Surrogate-model predictions

{"compound": "Cmcm DyCl3(021) on top of Cmm2 V2MoO8(010)", "method": "ML-r2SCAN+rVV10", "interfacial work of separation [J/m2]": 0.3}
{"compound": "R-3m Ti5Al2C3(0001) on top of Cmcm FeAl6(001)", "method": "ML-r2SCAN+rVV10", "interfacial work of separation [J/m2]": 3.57}
{"compound": "P4_132 Nb3Al2C(100) on top of Fm-3m ZrB12(100)", "method": "ML-r2SCAN+rVV10", "interfacial work of separation [J/m2]": 4.23}
{"compound": "R-3m PdCoO2(01-12) on top of Pnma HfSi(001)", "method": "ML-r2SCAN+rVV10", "interfacial work of separation [J/m2]": 2.5}
{"compound": "Im-3m Nb(110) on top of R-3m KLaO2(0001)", "method": "ML-r2SCAN+rVV10", "remark": "this method failed a lab check: work of separation", "interfacial work of separation [J/m2]": 0.36}
{"compound": "P63/mmc Mg(10-10) on P63mc ZnS(10-10)", "method": "ML-r2SCAN+rVV10", "remark": "this method failed a lab check: work of separation", "interfacial work of separation [J/m2]": 0.87}
{"compound": "P4/mmm TiAl(110) on top of P2_1/c MoO2(010)", "method": "ML-r2SCAN+rVV10", "interfacial work of separation [J/m2]": 2.91}
{"compound": "P6/mmm NbB2(0001) on Pnma PdGe(111)", "method": "ML-r2SCAN+rVV10", "interfacial work of separation [J/m2]": 4.07}
{"compound": "I4_1md NbP(101) on top of P-3m1 La2O2S(0001)", "method": "ML-r2SCAN+rVV10", "remark": "this method failed a lab check: work of separation", "interfacial work of separation [J/m2]": 1.3}
{"compound": "Pm-3m LaZn(110) on top of Fm-3m Mg2Sn(111)", "method": "ML-r2SCAN+rVV10", "remark": "this method failed a lab check: work of separation", "interfacial work of separation [J/m2]": 1.34}
{"compound": "C2/m TiO(001) on top of Pna2_1 CdP2(110)", "method": "ML-r2SCAN+rVV10", "remark": "this method failed a lab check: work of separation", "interfacial work of separation [J/m2]": 1.57}
{"compound": "Fm-3m Ar(100) on top of C2/c YNbO4(010)", "method": "ML-r2SCAN+rVV10", "interfacial work of separation [J/m2]": 0.16}
{"compound": "Pnma PtSi(101) on top of Cmcm HfGe2(021)", "method": "ML-r2SCAN+rVV10", "interfacial work of separation [J/m2]": 2.35}
{"compound": "P6_3/mmc Ti(10-11) on top of Fm-3m Pd(100)", "method": "ML-r2SCAN+rVV10", "interfacial work of separation [J/m2]": 5.9}
{"compound": "Pnma TiSi(210) on top of Fm-3m AcH2(111)", "method": "ML-r2SCAN+rVV10", "interfacial work of separation [J/m2]": 1.62}
{"compound": "Fm-3m HgPo(110) on Fm-3m ThN(110)", "method": "ML-r2SCAN+rVV10", "interfacial work of separation [J/m2]": 1.97}
{"compound": "Pm-3m LaPb3(100) on I-42m V3S(110)", "method": "ML-r2SCAN+rVV10", "interfacial work of separation [J/m2]": 1.69}
{"compound": "Pm-3m RuAl(100) on top of Pm-3n V3Si(100)", "method": "ML-r2SCAN+rVV10", "interfacial work of separation [J/m2]": 6.12}
{"compound": "Fm-3m HfB12(111) on top of Fd-3m YPt2(111)", "method": "ML-r2SCAN+rVV10", "interfacial work of separation [J/m2]": 5.08}
{"compound": "Fm-3m LaBi(100) on P63/mmc AuSn(10-11)", "method": "ML-r2SCAN+rVV10", "interfacial work of separation [J/m2]": 1.25}
{"compound": "P63/mmc Ti2InN(0001) on I-42m Ag2ZnSnS4(103)", "method": "ML-r2SCAN+rVV10", "remark": "this method failed a lab check: work of separation", "interfacial work of separation [J/m2]": 3.89}
{"compound": "Pm-3m HoTl(110) on P42/nmc ZrO2(101)", "method": "ML-r2SCAN+rVV10", "remark": "this method failed a lab check: work of separation", "interfacial work of separation [J/m2]": 1.49}
{"compound": "Cmcm V2B3(010) on top of P4_2/mnm IrO2(110)", "method": "ML-r2SCAN+rVV10", "interfacial work of separation [J/m2]": 4.46}
{"compound": "Fm-3m ZrB12(100) on top of R-3c Ti2O3(01-12)", "method": "ML-r2SCAN+rVV10", "interfacial work of separation [J/m2]": 2.71}